## Li2TiF6 (P-3m1, #164)
ML-DFT (r2SCAN) results
vib. free energy (200 K): 48.0 meV atom⁻¹

## La2NiN (P63/mmc, #194)
ML-DFT (r2SCAN) results
vib. free energy (200 K): -0.7 meV atom⁻¹

## Ba6PdNi2O12Cl2 (P-1, #2)
ML-DFT (r2SCAN) results
vib. free energy (200 K): 31.1 meV atom⁻¹

## Sb3CoO7 (P63/mcm, #193)
ML-r2SCAN+U results
vib. free energy (200 K): 51.6 meV atom⁻¹

## Zr3TeO8 (I-4m2)
ML-DFT (r2SCAN) results
vib. free energy (200 K): 54.2 meV atom⁻¹

## Na2AgP (Cmcm)
ML-r2SCAN+rVV10 results
vib. free energy (200 K): 2.5 meV atom⁻¹

## CsPO3 (P21/c)
ML-r2SCAN+rVV10 results
vib. free energy (200 K): 60.5 meV atom⁻¹

## BaPtGeO6 (P-31c)
ML-DFT (r2SCAN) results
vib. free energy (200 K): 53.3 meV atom⁻¹

## Ba8V7O22 (C2/m, #12)
ML-r2SCAN+U results
vib. free energy (200 K): 42.5 meV atom⁻¹

## La2Mo2O7 (I41/a, #88)
ML-r2SCAN+U results
vib. free energy (200 K): 46.9 meV atom⁻¹

## BaCrO4 (I41/amd)
ML-DFT (r2SCAN) results
vib. free energy (200 K): 51.0 meV atom⁻¹

## Mg2FeIrO6 (R3, #146)
ML-r2SCAN+U results
vib. free energy (200 K): 62.9 meV atom⁻¹

## Bi2Se5 (Pbam, #55)
ML-r2SCAN+rVV10 results
vib. free energy (200 K): -20.6 meV atom⁻¹

## Ba3Ta2FeSi2Ni12 (P4mm, #99)
ML-DFT (r2SCAN) results
vib. free energy (200 K): 9.9 meV atom⁻¹

## Sr2CoAlSe5 (Cmc21, #36)
ML-DFT (r2SCAN) results
vib. free energy (200 K): -1.0 meV atom⁻¹

## NiGeSe3 (C2/m)
ML-r2SCAN+rVV10 results
vib. free energy (200 K): 6.3 meV atom⁻¹